Neural-network predictions:

[ML-r2SCAN with HSE06 band edges] rhombohedral Rb4ZnSb2 (R-3m), substitutional nitrogen on the antimony site, in the growth environment that most promotes this defect (remark: further charges may be stable): defect formation energy at mid-gap = 2.23 eV